Machine-learning estimates, not calculations

At the ML-r2SCAN+rVV10 level, Pm-3n Nb3Pt(100) on Pbca HfO2(010) (remark: this method failed a lab check: work of separation) shows a work of separation of 2.84 J/m².
At the ML-r2SCAN+rVV10 level, a film of cubic Cu<sub>3</sub>Au(100) on orthorhombic PdSi(101) shows a work of separation of 2.9 J/m².
At the ML-r2SCAN+rVV10 level, Fm-3m ThN(100) on Fd-3m Bi2Ru2O7(100) shows a work of separation of 4.8 J/m².
At the ML-r2SCAN+rVV10 level, P21/c NdSe2(100) on I-42d AgAlSe2(110) shows a work of separation of 0.57 J/m².
According to ML-r2SCAN+rVV10, a film of tetragonal TiAl(101) on hexagonal LaZn<sub>5</sub>(11-21) has a work of separation of 2.73 J/m².
At the ML-r2SCAN+rVV10 level, a film of hexagonal MnBi(10-10) on tetragonal CuInSe<sub>2</sub>(110) (remark: this method failed a lab check: work of separation) shows a work of separation of 1.08 J/m².
At the ML-r2SCAN+rVV10 level, Im-3m Cr(100) on Fd-3m ScNi2(111) shows a work of separation of 3.83 J/m².
At the ML-r2SCAN+rVV10 level, a film of cubic TmIn<sub>3</sub>(100) on tetragonal Pd<sub>4</sub>S(001) shows a work of separation of 3.54 J/m².
At the ML-r2SCAN+rVV10 level, a film of TiSi<sub>2</sub>(021) (Cmcm) on rhombohedral TlErS<sub>2</sub>(0001) (remark: this method failed a lab check: work of separation) shows a work of separation of 0.37 J/m².
According to ML-r2SCAN+rVV10, Pm-3m HfRu(100) on R3m NiS(10-11) has a work of separation of 4.04 J/m².
At the ML-r2SCAN+rVV10 level, a film of cubic CoSi<sub>2</sub>(111) on tetragonal CaZnF<sub>4</sub>(112) (remark: this method failed a lab check: work of separation) shows a work of separation of 1.06 J/m².
According to ML-r2SCAN+rVV10, a film of hexagonal Hf(0001) on cubic TbZn(111) has a work of separation of 2.78 J/m².
At the ML-r2SCAN+rVV10 level, Ima2 Ba2In2O5(100) on P63mc InN(10-10) shows a work of separation of 2.42 J/m².
At the ML-r2SCAN+rVV10 level, R-3c GaF3(01-12) on P42/nmc HfO2(001) shows a work of separation of 2.04 J/m².
According to ML-r2SCAN+rVV10, a film of cubic TbAs(100) on cubic TmAu(100) has a work of separation of 2.12 J/m².
At the ML-r2SCAN+rVV10 level, a film of cubic Nb(110) on TiSi<sub>2</sub>(001) (Cmcm) shows a work of separation of 4.32 J/m².
At the ML-r2SCAN+rVV10 level, Ba(110) bonded to SiO<sub>2</sub>(001) (α-cristobalite structure) (remark: this method failed a lab check: a work of adhesion's change between two substrates) shows a work of separation of 2.75 J/m².
At the ML-r2SCAN+rVV10 level, a film of hexagonal ScB<sub>2</sub>(10-11) on orthorhombic Ag<sub>2</sub>SiO<sub>3</sub>(011) (remark: this method failed a lab check: work of separation) shows a work of separation of 2.2 J/m².
At the ML-r2SCAN+rVV10 level, Pm-3m TmAu(110) on Fm-3m BaO(100) (remark: this method failed a lab check: work of separation) shows a work of separation of 1.03 J/m².
At the ML-r2SCAN+rVV10 level, a film of monoclinic ZnV<sub>2</sub>O<sub>6</sub>(001) on monoclinic Y<sub>2</sub>SiO<sub>5</sub>(20-1) shows a work of separation of 1.19 J/m².
According to ML-r2SCAN+rVV10, a film of cubic HfN(100) on tetragonal HfO<sub>2</sub>(001) (remark: this method failed a lab check: work of separation) has a work of separation of 2.04 J/m².
According to ML-r2SCAN+rVV10, a film of tetragonal Mo<sub>5</sub>Si<sub>3</sub>(101) on cubic TbZn(110) has a work of separation of 3.22 J/m².
According to ML-r2SCAN+rVV10, a film of hexagonal Ru(0001) on rhombohedral TlBiS<sub>2</sub>(0001) (remark: this method failed a lab check: work of separation) has a work of separation of 0.96 J/m².
At the ML-r2SCAN+rVV10 level, a film of monoclinic Ta<sub>2</sub>Te<sub>3</sub>(20-1) on monoclinic TaSe<sub>3</sub>(10-2) shows a work of separation of 0.26 J/m².